Predictions of a model fitted to DFT for materials that may not exist (not calculations):

compound	space group	system	theory	ionization potential [eV]
Gd10S19	P42/n	(111) surface, from the bulk band edges	ML-r2SCAN+rVV10	4.9
CaO3Si(110)	#19	from the bulk band edges	ML-HSE06 hybrid DFT	8.0
CuGaCOCl4	P-1	(010) surface, from the bulk band edges	ML-HSE06 hybrid DFT	7.8
CsK2Y(PO4)2	P-3m1	(0001) surface, from the bulk band edges	ML-r2SCAN meta-GGA	5.6
CuMo2NiO8(112)	#12	from the bulk band edges	ML-HSE06 hybrid DFT	8.6
Ca3GaN3	P63/m	(0001) surface, from the bulk band edges	ML-r2SCAN meta-GGA	4.0
BaLaAlHfO6	F-43m	(100) surface, from the bulk band edges	ML-HSE06 hybrid DFT	5.5
KLaSe4	P4/nbm	(111) surface, from the bulk band edges	ML-HSE06 hybrid DFT	4.4